{"formula": "Rb2CaScBi2", "sg": "P-4m2", "xc": "ML-r2SCAN+rVV10", "estimated least direct gap [eV]": 0.51}